None of the values below was calculated or measured; each is a machine-learned estimate of what the named method would yield. Some random noise has been added.

For the association energy (energy released on pairing, with all species neutral) for Ru at a site normally held by Si next to the Be_Si substitutional defect in SiGe (F-43m), the ML-HSE06 value is 0.1 eV.
Estimated neutral complex binding energy for Al occupying one Si site with interstitial Zr as its nearest neighbour in silicon (ML-HSE06): 1.49 eV.
The pair dissociation energy (energy needed to split the neutral pair into isolated neutral defects) for a defect pair in Ga2O3 with the Ta interstitial next to substitutional Pt on the Ga site, according to ML-HSE06, is 3.0 eV.
System: one Mo atom in place of a host Ga atom and the P_Ga substitutional defect on neighbouring sites in Ga2O3 (C2/m); functional: ML-HSE06; binding energy (separated minus paired, all defects neutral): -0.4 eV.
The binding energy (separated minus paired, all defects neutral) that ML-HSE06 assigns to Sn at a site normally held by Ge and Ta at an interstitial site side by side in GeO2 (P3121) is 1.2 eV.
For the incremental interstitial binding energy of a monovacancy with four Se substituted in its first shell in Ge after capturing an extra vanadium atom between lattice sites (remark: all defects neutral), ML-HSE06 yields about 1.54 eV.
In this work, the work of separation for an overlayer of Au(111) on BaO-ended cubic perovskite-type BaZrO3(001) with 8.0e14 F atoms per square centimetre at the buried interface (remark: this method failed a lab check: a work of adhesion's change between two substrates) at the ML-r2SCAN+rVV10 level is 0.8 J/m².
